Task: estimate the ML-HSE06+SOC result for the junction between In0.375Ga0.625As0.75P0.25 and GaAs, pseudomorphic on GaAs(001) (remark: this method failed a lab check).
Answer: electron barrier from In0.375Ga0.625As0.75P0.25 into GaAs 0.2 eV

Q: What does ML-r2SCAN+rVV10 give for amorphous Si60Mg21Sr19 oxide (remark: a learned potential made the glass)?
A: The elastic modulus (E) is 73 GPa.

Task: estimate the ML model of a learned potential result for Ga0.22Ge0.14Se0.64 glass.
Answer: density 4.3 g/cm3

Q: What does ML-DFT (r2SCAN) give for hexagonal Ti12Cr2P3N10 [P63/mmc, No. 194]?
A: The modulus of elasticity in shear is 158 GPa.

Task: estimate the ML-DFT (r2SCAN) result for a HfW2/3C-SiC (110) Schottky contact.
Answer: interface energy per unit area 1.9 J/m2

Q: What does ML-r2SCAN+rVV10 with HSE06 band edges give for P4/mmm TiAl(110) on Pnnm RuAs2(010), fit 2 (remark: this method failed a lab check)?
A: The Schottky barrier Φn is -0.1 eV.

Q: What does ML-r2SCAN+U+rVV10 give for a (0001)-oriented surface of trigonal MnInReO7 [P-3, No. 147]?
A: The surface energy per unit area is 0.2 J/m2.

Task: estimate the ML-hybrid DFT (HSE06) result for a (105)-oriented surface of tetragonal Ga2SnTe [I-42d, No. 122] (from the bulk band edges).
Answer: ionization potential (IP) 4.7 eV

Q: What does ML-r2SCAN+rVV10 give for hafnium silicon oxynitride glass (Si/(Hf+Si) = 0.48, N/(N+O) = 0.35) (remark: a learned potential made the glass)?
A: The elastic modulus (E) is 140 GPa.

Task: estimate the ML-r2SCAN+rVV10 with HSE06 band edges result for P63/mmc K3P(0001) on P63/mmc CuScO2(10-10).
Answer: hole barrier from K3P into CuScO2 2.5 eV

Task: estimate the ML-r2SCAN+rVV10 result for cubic La3Au3Sb4 [I-43d, No. 220].
Answer: incompressibility 82 GPa

Q: What does ML-DFT (r2SCAN) give for orthorhombic La3Cu2Zn9 [Immm, No. 71]?
A: The estimated energy band gap is 0.0 eV.